# Output of a DFT surrogate for real and hypothetical materials

[ML-DFT-r2SCAN] Ge3Mn [R-3m]: shear modulus G = 44 GPa
[ML-DFT-r2SCAN] Zr3RuOsGa2 [I41md]: shear modulus G = 73 GPa
[ML-r2SCAN+rVV10] Cl32Mg17 [R-3m]: shear modulus G = 15 GPa
[ML-DFT-r2SCAN] La2ZrTi18Zn6Ga12 [P21/m]: shear modulus G = 63 GPa
[ML-DFT-r2SCAN] CN3Zr6 [R3]: shear modulus G = 107 GPa
[ML-DFT-PBEsol] BaNbO6ZnZr [P4mm]: shear modulus G = 75 GPa
[ML-DFT-r2SCAN] C5Fe2Ge6Mn3Ti5 [P4/mmm]: shear modulus G = 97 GPa
[ML-DFT-r2SCAN] Co4MnN2Si [I4/mcm]: shear modulus G = 92 GPa